Within ML-HSE06 with spin–orbit coupling, the Zn0.4375Cd0.5625Se–In0.5625Al0.4375As heterointerface, strained to In0.75Al0.25As (001) (remark: this method failed a lab check) is found to have a hole barrier from the first layer into the second of -0.62 eV.
the In0.1875Al0.8125As0.8125Sb0.1875–In0.5Al0.5As heterointerface, strained to InP (001) was studied in ML-HSE06 with spin–orbit coupling (remark: this method failed a lab check), where its hole barrier from the first layer into the second equals 0.10 eV.
Within ML-HSE06 with spin–orbit coupling, the In0.3125Al0.6875Sb–In0.125Al0.875Sb heterointerface, strained to AlSb (001) (remark: this method failed a lab check) is found to have a hole barrier from the first layer into the second of 0.14 eV.
the In0.4375Al0.5625As–Al0.6875Ga0.3125P heterointerface, strained to GaAs0.5625P0.4375 (001) was studied in ML-HSE06 with spin–orbit coupling (remark: this method failed a lab check), where its hole barrier from the first layer into the second equals 0.75 eV.
Within ML-HSE06 with spin–orbit coupling, the In0.125Al0.3125Ga0.5625As–GaAs0.75P0.25 heterointerface, strained to GaAs (001) (remark: this method failed a lab check) is found to have a hole barrier from the first layer into the second of -0.05 eV.
Within ML-HSE06 with spin–orbit coupling, the In0.8125Al0.1875As–Al0.5Ga0.5As0.375Sb0.625 heterointerface, strained to InAs (001) (remark: this method failed a lab check) is found to have a hole barrier from the first layer into the second of -0.34 eV.
Within ML-HSE06 with spin–orbit coupling, the Mg0.25Zn0.75O–GaN heterointerface, strained to GaN (0001) (remark: this method failed a lab check) is found to have a hole barrier from the first layer into the second of -0.13 eV.
Within ML-HSE06 with spin–orbit coupling, the Al0.375Ga0.625As–Al0.25Ga0.75As heterointerface, strained to GaAs (001) (remark: this method failed a lab check) is found to have a hole barrier from the first layer into the second of -0.07 eV.
Within ML-HSE06 with spin–orbit coupling, the In0.4375Ga0.5625As–In0.3125Ga0.6875As heterointerface, strained to InP (001) (remark: this method failed a lab check) is found to have a hole barrier from the first layer into the second of -0.05 eV.
Within ML-HSE06 with spin–orbit coupling, the Zn0.125Cd0.875Se–Cd0.375Mg0.625Se heterointerface, strained to InP (001) (remark: this method failed a lab check) is found to have a hole barrier from the first layer into the second of 0.50 eV.
the Cd0.5625Mg0.4375S–MgS0.8125Se0.1875 heterointerface, strained to GaAs (001) was studied in ML-HSE06 with spin–orbit coupling (remark: this method failed a lab check), where its hole barrier from the first layer into the second equals 0.30 eV.
the Si0.65625Ge0.34375–In0.25Al0.75As0.5P0.5 heterointerface, strained to In0.5Al0.5P (001) was studied in ML-HSE06 with spin–orbit coupling (remark: this method failed a lab check), where its hole barrier from the first layer into the second equals 0.71 eV.
the In0.1875Al0.8125As0.0625Sb0.9375–In0.4375Al0.5625As0.75P0.25 heterointerface, strained to ZnSe (001) was studied in ML-HSE06 with spin–orbit coupling (remark: this method failed a lab check), where its hole barrier from the first layer into the second equals 1.13 eV.
the In0.5625Ga0.4375As–Si0.25Ge0.75 heterointerface, strained to MgS0.6875Se0.3125 (110) was studied in ML-HSE06 with spin–orbit coupling (remark: this method failed a lab check), where its hole barrier from the first layer into the second equals -0.28 eV.
the In0.5Ga0.5P–GaAs0.75Sb0.25 heterointerface, strained to GaAs (001) was studied in ML-HSE06 with spin–orbit coupling (remark: this method failed a lab check), where its hole barrier from the first layer into the second equals -0.85 eV.
the Ge–In0.3125Al0.6875As0.5Sb0.5 heterointerface, strained to InP (110) was studied in ML-HSE06 with spin–orbit coupling (remark: this method failed a lab check), where its hole barrier from the first layer into the second equals 0.45 eV.
Within ML-HSE06 with spin–orbit coupling, the MgS–Si0.875Ru0.125 heterointerface, strained to Si0.25Ge0.75 (110) (remark: this method failed a lab check) is found to have a hole barrier from the first layer into the second of -2.23 eV.
Within ML-HSE06 with spin–orbit coupling, the Ge–Si0.96875Ge0.03125 heterointerface, strained to Si0.6875Ge0.3125 (001) (remark: this method failed a lab check) is found to have a hole barrier from the first layer into the second of 0.88 eV.
Within ML-HSE06 with spin–orbit coupling, GaAs0.5Sb0.5/In0.8125Al0.1875As on InP(001) (remark: this method failed a lab check) is found to have a hole barrier from the first layer into the second of 0.39 eV.
Within ML-HSE06 with spin–orbit coupling, In0.5Ga0.5P/In0.625Al0.375As on GaAs(001) (remark: this method failed a lab check) is found to have a hole barrier from the first layer into the second of -0.50 eV.
the In0.6875Al0.125Ga0.1875As–AlSb heterointerface, strained to InAs (001) was studied in ML-HSE06 with spin–orbit coupling (remark: this method failed a lab check), where its hole barrier from the first layer into the second equals -0.20 eV.
the Mg0.0625Cd0.125Zn0.8125O–Al0.25Ga0.75N heterointerface, strained to GaN (0001) was studied in ML-HSE06 with spin–orbit coupling (remark: this method failed a lab check), where its hole barrier from the first layer into the second equals 0.29 eV.
the GaP–Si0.03125Ge0.96875 heterointerface, strained to Si0.25Ge0.75 (001) was studied in ML-HSE06 with spin–orbit coupling (remark: this method failed a lab check), where its hole barrier from the first layer into the second equals -0.85 eV.
the Si0.96875Ge0.03125–In0.4375Al0.4375Ga0.125P heterointerface, strained to Si (110) was studied in ML-HSE06 with spin–orbit coupling (remark: this method failed a lab check), where its hole barrier from the first layer into the second equals 0.22 eV.